Output of a DFT surrogate for materials that may not exist.

Q: What does ML-DFT-r2SCAN give for amorphous Si74Ca17Y9 oxynitride with 59% N (remark: a learned potential made the glass)?
A: The low-frequency dielectric constant is 10.

Task: estimate the ML-DFT-r2SCAN result for amorphous Sb50Ge14S36 (remark: a learned potential made the glass).
Answer: low-frequency dielectric constant 27

Task: estimate the ML-DFT-r2SCAN result for a-TeTaOx (Te:Ta = 76:24) (remark: a learned potential made the glass).
Answer: low-frequency dielectric constant 24

Task: estimate the ML-DFT-r2SCAN result for a-Zn0.58W0.18Al0.13Sn0.11Ox (remark: a learned potential made the glass).
Answer: low-frequency dielectric constant 13

Task: estimate the ML-DFT-r2SCAN result for amorphous B61H39 at 2.072 g/cm³ (remark: a learned potential made the glass).
Answer: low-frequency dielectric constant 10

Task: estimate the ML-DFT-r2SCAN result for amorphous B47H18N35 at 1.960 g/cm³ (remark: a learned potential made the glass).
Answer: low-frequency dielectric constant 6.0

Task: estimate the ML-DFT-r2SCAN result for amorphous indium gallium aluminum oxide (Ga/(In+Ga+Al) = 0.42, Al/(In+Ga+Al) = 0.11) (remark: a learned potential made the glass).
Answer: low-frequency dielectric constant 13

Task: estimate the ML-DFT-r2SCAN result for a-Ge–As–Se (42 at.% Ge, 9 at.% As and 49 at.% Se) (remark: a learned potential made the glass).
Answer: low-frequency dielectric constant 17

Task: estimate the ML-DFT-r2SCAN result for a-Hf-Lu-Zr-O-N (cation ratio Hf:Lu:Zr = 75:16:9, N/(N+O) = 0.5) (remark: a learned potential made the glass).
Answer: low-frequency dielectric constant 24

Q: What does ML-DFT-r2SCAN give for a-Al0.39Hf0.35Y0.21La0.05Ox (remark: a learned potential made the glass)?
A: The low-frequency dielectric constant is 16.

Q: What does ML-DFT-r2SCAN give for a-GeSiBiOx (Ge:Si:Bi = 83:10:7) (remark: a learned potential made the glass)?
A: The low-frequency dielectric constant is 6.0.

Task: estimate the ML-DFT-r2SCAN result for a-Hf–Te–Se (41 at.% Hf, 6 at.% Te and 53 at.% Se) (remark: a learned potential made the glass).
Answer: low-frequency dielectric constant 19